ML-r2SCAN gives Rb3Ta4O12 [P1] an electron effective mass of 6 electron masses.
ML-HSE06+SOC gives the In0.0625Al0.875Ga0.0625As/InP interface, coherently strained to (110)-oriented Ge (remark: this method failed a lab check) a hole barrier from the first layer into the second of -0.2 eV.
ML-r2SCAN with HSE06's shift predicts that melt-quenched amorphous Al2O3–ZrO2–TiO2 (41.8 mol% Al2O3, 41.1 mol% ZrO2, 17 mol% TiO2) (remark: a learned potential made the glass; this method failed a lab check) has an estimated Tauc gap of 4.4 eV.
ML-r2SCAN predicts that Ca3CuZn [R3m] has an estimated band gap of 0.0 eV.
ML-r2SCAN predicts that RbNaPtP2 [Cmcm] has an electron effective mass of 0.7 electron masses.
ML-HSE06 predicts that a vanadium substitutional on cadmium in ordered CdTe0.25Se0.75 [Pmm2] (remark: further charges may be stable) has a transition level above valence band (+1/0) of 0.8 eV.
ML-r2SCAN+rVV10 gives CdSe2 [I4/mcm] a formation energy of -0.4 eV per atom.
ML-r2SCAN gives the (10-12) surface of Ba4O3(OH)2 [P-3m1] a surface energy of 0.4 J/m².
ML-r2SCAN+rVV10 gives P-3m1 Co2AlSi2(01-11) on Pm-3m CoAl(110) (remark: this method failed a lab check) a work of separation of 3.5 J/m².
ML-r2SCAN+rVV10 with HSE06 band edges gives ML MoSe2 in contact with VTe2 (remark: this method failed a lab check) an electron barrier of 1.0 eV.
ML-r2SCAN+rVV10 with HSE06 band edges predicts that Bi (0001) in contact with CuAlO2 (01−12) has an electron barrier of 1.7 eV.
ML-r2SCAN+rVV10 predicts that amorphous Na63Cu37 oxide (remark: a learned potential made the glass) has a Young's modulus of 42 GPa.
ML-r2SCAN predicts that La2MoN4 [Fddd] has a hole mass of 1.6 m_e.
ML-r2SCAN+rVV10 gives Sb3TeSe6(10-1) [P21/m] a surface energy of 0.2 J/m².
ML-HSE06+SOC gives the InGaAs (In fraction 0.5)/AlGaSb (Al fraction 0.6875) interface, coherently strained to (001)-oriented InP (remark: this method failed a lab check) an electron barrier from the first layer into the second of 0.9 eV.
ML-HSE06+SOC gives the InP/In0.8125Ga0.1875As0.75P0.25 interface, coherently strained to (110)-oriented In0.375Al0.625As (remark: this method failed a lab check) an electron barrier from the first layer into the second of -0.3 eV.